Estimates for ideal, clean interfaces

We ran ML-r2SCAN+rVV10 on enargite Cu3AsS4(010) deposited on rhombohedral TlBiS2(0001) and found that its ideal work of separation (W_sep) is 0.27 J m⁻².

We ran ML-r2SCAN+rVV10 on L12 ThRh3(111) deposited on cuprite Cu2O(111) (remark: this method failed a lab check: work of separation) and found that its ideal work of separation (W_sep) is 2.76 J m⁻².

We ran ML-r2SCAN+rVV10 on monoclinic TaSb2(20-1) deposited on hexagonal Ru(0001) and found that its ideal work of separation (W_sep) is 2.87 J m⁻².

We ran ML-r2SCAN+rVV10 on cubic Sr3SnO(100) deposited on cubic Cs2TeCl6(110) (remark: this method failed a lab check: work of separation) and found that its ideal work of separation (W_sep) is 1.85 J m⁻².

We ran ML-r2SCAN+rVV10 on orthorhombic YSi(010) deposited on hexagonal ZnS(10-10) [4H polytype] (remark: this method failed a lab check: work of separation) and found that its ideal work of separation (W_sep) is 1.59 J m⁻².

We ran ML-r2SCAN+rVV10 on MoSi2-type TaNi2(110) deposited on cubic Ca(110) and found that its ideal work of separation (W_sep) is 2.25 J m⁻².

When cubic RuAl(100) deposited on α-BaCu2S2(001) is calculated with ML-r2SCAN+rVV10 (remark: this method failed a lab check: work of separation), the ideal work of separation (W_sep) is 3.41 J m⁻².

When tetragonal Zr2Ni(101) deposited on hexagonal WC(10-11) is calculated with ML-r2SCAN+rVV10, the ideal work of separation (W_sep) is 4.36 J m⁻².

We ran ML-r2SCAN+rVV10 on TiN(001) on ZrO2(001) (baddeleyite structure) (remark: this method failed a lab check: a work of adhesion's change between two substrates) and found that its separation work is 1.09 J m⁻².

When hexagonal TiSe(10-10) deposited on orthorhombic CaTi2O4(021) is calculated with ML-r2SCAN+rVV10, the ideal work of separation (W_sep) is 1.68 J m⁻².

We ran ML-r2SCAN+rVV10 on cubic ZrC(100) deposited on cubic PrN(100) (remark: this method failed a lab check: work of separation) and found that its ideal work of separation (W_sep) is 1.26 J m⁻².

When Cmcm V2B3(010) on Fm-3m Ag(110) is calculated with ML-r2SCAN+rVV10, the ideal work of separation (W_sep) is 3.02 J m⁻².

When hexagonal SrAg5(10-10) deposited on hexagonal Co(0001) is calculated with ML-r2SCAN+rVV10, the ideal work of separation (W_sep) is 2.2 J m⁻².

We ran ML-r2SCAN+rVV10 on fcc Pt(110) deposited on tetragonal Pt3Ge(112) and found that its ideal work of separation (W_sep) is 4.17 J m⁻².

When R-3 Ba2BiSbO6(01-12) on Fm-3m SrS(100) is calculated with ML-r2SCAN+rVV10, the ideal work of separation (W_sep) is 0.74 J m⁻².

We ran ML-r2SCAN+rVV10 on cubic CrN(100) deposited on cubic CdS(110) and found that its ideal work of separation (W_sep) is 0.66 J m⁻².

When I4/mcm Nb5Si3(101) on P63/mmc Dy(10-10) is calculated with ML-r2SCAN+rVV10, the ideal work of separation (W_sep) is 3.13 J m⁻².

When CrB-type TaB(111) deposited on B2 HoRh(110) is calculated with ML-r2SCAN+rVV10, the ideal work of separation (W_sep) is 3.59 J m⁻².

When pyrochlore Bi2Ru2O7(100) deposited on β-W(110) is calculated with ML-r2SCAN+rVV10, the ideal work of separation (W_sep) is 4.27 J m⁻².

We ran ML-r2SCAN+rVV10 on cubic LaRh2(100) deposited on cubic AlP(110) (remark: this method failed a lab check: work of separation) and found that its ideal work of separation (W_sep) is 2.2 J m⁻².

When cubic Ba3SnO(111) deposited on bcc Mo(110) is calculated with ML-r2SCAN+rVV10, the ideal work of separation (W_sep) is 2.15 J m⁻².

We ran ML-r2SCAN+rVV10 on Pnma PrScO3(100) on Fm-3m HfO2(110) and found that its ideal work of separation (W_sep) is 1.97 J m⁻².

When I41/amd Sn(110) on Pnma FeB(110) is calculated with ML-r2SCAN+rVV10, the ideal work of separation (W_sep) is 1.82 J m⁻².

We ran ML-r2SCAN+rVV10 on fluorite ThO2(110) deposited on tetragonal SrMoO4(001) and found that its ideal work of separation (W_sep) is 1 J m⁻².

We ran ML-r2SCAN+rVV10 on tetragonal AgGaS2(110) deposited on cubic NaCl(100) and found that its ideal work of separation (W_sep) is 0.28 J m⁻².

When cubic Cu3TaSe4(110) deposited on cubic SiGe(110) is calculated with ML-r2SCAN+rVV10, the ideal work of separation (W_sep) is 1.04 J m⁻².

When cubic ThN(100) deposited on rock-salt NiO(100) is calculated with ML-r2SCAN+rVV10 (remark: this method failed a lab check: work of separation), the ideal work of separation (W_sep) is 1.04 J m⁻².

We ran ML-r2SCAN+rVV10 on hexagonal Ti(10-11) deposited on tetragonal AgAlSe2(110) (remark: this method failed a lab check: work of separation) and found that its ideal work of separation (W_sep) is 2.61 J m⁻².

When anti-ThCr2Si2-type Gd2BiO2(001) deposited on CrB-type NiB(110) is calculated with ML-r2SCAN+rVV10, the ideal work of separation (W_sep) is 2.98 J m⁻².

When Ni(001) on top of HfC(110) is calculated with ML-r2SCAN+rVV10 (remark: this method has passed no lab check, and failed one on pairs that react), the separation work is 4.67 J m⁻².

We ran ML-r2SCAN+rVV10 on hexagonal MoTe2(0001) deposited on tetragonal Pr2O2Te(101) and found that its ideal work of separation (W_sep) is 0.32 J m⁻².

We ran ML-r2SCAN+rVV10 on cubic NiMnSb(111) deposited on tetragonal InBi(102) and found that its ideal work of separation (W_sep) is 1.66 J m⁻².